Estimated by a model fitted to DFT

Crystal & System & Theory & Result \\
\hline
silicon & extra Cu atom between lattice sites adjacent to Pt on the Si sublattice & ML-HSE06 & binding energy of the pair in charge state 0 0.85 eV \\
α-SnO & Si on the Sn sublattice directly beside P on the O sublattice & ML-predicted HSE06 & pair binding energy at total charge +1 0.83 eV \\